Estimated by a model fitted to DFT

surrogate HSE06 predicts that the C_O-Na_i pair in monoclinic ZrO2 has a binding energy (positive if they attract) (C_O(+4) + Na_i(+1) → C_O–Na_i(+5)) of -0.27 eV.
surrogate HSE06 gives Mg at a Ge site paired with a Cu atom at an interstitial site in germanium a binding energy (positive if they attract) (Mg_Ge(-2) + Cu_i(+1) → Mg_Ge–Cu_i(-1)) of 0.77 eV.
estimated HSE06 gives the first-neighbour pair formed by I occupying one O site and Lu on the Hf sublattice in monoclinic HfO2 a pair binding energy at total charge -2 of 0.3 eV.
estimated HSE06 gives interstitial iron beside a C_i interstitial in bixbyite In2O3 a pair binding energy at total charge +1 of 0.98 eV.